## amorphous Si65Al28Mg7 oxide
an ML model of a learned potential results
specific mass: 2.4 g/cm³

## ZnAlAsSe (space group R3m), Li dopant on a Zn site
ML-HSE06 results
remark: further charges may be stable
acceptor ionization energy (-/0): 0.3 eV